These calculated values have been blurred a little, so none is exact

| Crystal | Symmetry | System | Method | Remark | Result |
|---|---|---|---|---|---|
| α-Al2O3 | - | Y at a site normally held by Al and C on the O sublattice on neighbouring sites | approximate HSE06 | C_O–Y_Al(-2) has rearranged away from the named sites | binding energy (positive if they attract) (C_O(-2) + Y_Al(0) → C_O–Y_Al(-2)) 0.78 eV |
| diamond (C) | - | Be_C-C_i complex | approximate HSE06 | - | pair binding energy for a Fermi level at the conduction band's bottom -0.33 eV |
| rock-salt MgO | - | complex of lithium on the magnesium site and a V_Mg vacancy | approximate HSE06 | - | binding energy (positive if they attract) (Li_Mg(-1) + v_Mg(0) → Li_Mg–v_Mg(-1)) 0.19 eV |
| zinc-blende BAs | - | Be at a B site paired with a H interstitial | approximate HSE06 | - | ε(0/-2) referenced to the valence band edge 0.94 eV |
| CuAu-type InGaAs2 | - | V_Ga defect next to Si occupying one Ga site, an ordered alloy | approximate HSE06 | Si_Ga–v_Ga(-2) can rearrange into a lower defect; Si_Ga–v_Ga can rearrange into a lower defect; v_Ga can rearrange into a lower defect | binding energy of the complex formed via Si_Ga(+1) + v_Ga(-3) → Si_Ga–v_Ga(-2) 0.76 eV |
| monoclinic HfO2 | P21/c | lutetium atom occupying a hafnium site beside lanthanum at a hafnium site | approximate HSE06 | the host may rearrange around La_Hf–Lu_Hf(0) | binding energy for all-neutral constituents 1.3 eV |
| 4H-SiC | - | B_Si-Be_Si pair | approximate HSE06 | - | binding energy, neutral complex from neutral partners 0.64 eV |
| SiGe | F-43m | Ag in interstitial configuration carrying total charge +1, ordered zinc-blende | approximate HSE06 | - | long-range migration barrier (in all three dimensions) 0.76 eV |